These calculated values have been blurred a little, so none is exact.

Checked the approximate HSE06 (0/+1) thermodynamic transition level above the valence band edge for strontium at the zirconium position complexed with calcium at the zirconium position in monoclinic zirconium dioxide (remark: the host may rearrange around Ca_Zr–Sr_Zr(+1); a lower state of Ca_Zr–Sr_Zr(+1) may be missing; the host may rearrange around Ca_Zr–Sr_Zr(0)) and got 0.56 eV.
Modelling niobium at the hafnium position complexed with lutetium at the hafnium position in monoclinic hafnia with approximate HSE06, one finds that the (-1/0) thermodynamic transition level above the valence band edge is 3.7 eV.
At the approximate HSE06 level, the (0/+1) thermodynamic transition level above the valence band edge for an oxygen self-interstitial in bixbyite indium(III) oxide is about 1.40 eV.
When tungsten at the hafnium position complexed with scandium at the hafnium position in monoclinic hafnia is treated with approximate r2SCAN, the (-1/0) thermodynamic transition level above the valence band edge is 3.60 eV.
Next is niobium at the zirconium position complexed with lanthanum at the zirconium position in monoclinic zirconium dioxide (P2₁/c), where approximate HSE06 puts the (-2/-1) thermodynamic transition level above the valence band edge at about 4.63 eV.
